ML estimates.

When amorphous Hf18Te69S13 is calculated with ML-r²SCAN (remark: a learned potential made the glass), the dielectric constant κ (static) is 26.7.
When amorphous Si0.81La0.19O0.972N0.622 is calculated with ML-r²SCAN (remark: a learned potential made the glass), the dielectric constant κ (static) is 9.8.
We ran ML-r²SCAN on amorphous 63B2O3–37Nb2O5 (mol%) (remark: a learned potential made the glass) and found that its dielectric constant κ (static) is 9.5.
When amorphous 69.3TiO2–26.8Nb2O5–3.9Ta2O5 (mol%) is calculated with ML-r²SCAN (remark: a learned potential made the glass), the dielectric constant κ (static) is 27.7.
We ran ML-r²SCAN on amorphous Ge19In17Te29S35 (remark: a learned potential made the glass) and found that its dielectric constant κ (static) is 19.0.
We ran ML-r²SCAN on amorphous Hf6Se94 (remark: a learned potential made the glass) and found that its dielectric constant κ (static) is 9.2.
We ran ML-r²SCAN on amorphous 51.7La2O3–16.4B2O3–27.6BaO–4.3Al2O3 (mol%) (remark: a learned potential made the glass) and found that its dielectric constant κ (static) is 20.0.
We ran ML-r²SCAN on amorphous C56Hf31Si13 oxide (remark: a learned potential made the glass) and found that its dielectric constant κ (static) is 7.35.
When amorphous Fe51Ga30Sn18P1 oxide is calculated with ML-r²SCAN (remark: a learned potential made the glass), the dielectric constant κ (static) is 13.3.
We ran ML-r²SCAN on amorphous Ga0.8Si0.2O0.356N0.83 (remark: a learned potential made the glass) and found that its dielectric constant κ (static) is 12.1.
We ran ML-r²SCAN on amorphous Si82Mg18 oxynitride with 82% N (remark: a learned potential made the glass) and found that its dielectric constant κ (static) is 8.8.
When amorphous Ge27Se34Te39 is calculated with ML-r²SCAN (remark: a learned potential made the glass), the dielectric constant κ (static) is 15.1.
We ran ML-r²SCAN on amorphous Al0.4Si0.26La0.26B0.08O0.7N0.62 (remark: a learned potential made the glass) and found that its dielectric constant κ (static) is 13.6.
When amorphous Sn68Ga24Cu8 oxide is calculated with ML-r²SCAN (remark: a learned potential made the glass), the dielectric constant κ (static) is 14.1.
We ran ML-r²SCAN on amorphous Zr0.65Y0.23Al0.12O0.73N0.73 (remark: a learned potential made the glass) and found that its dielectric constant κ (static) is 24.8.
We ran ML-r²SCAN on amorphous Ge39Sb7S54 (remark: a learned potential made the glass) and found that its dielectric constant κ (static) is 15.7.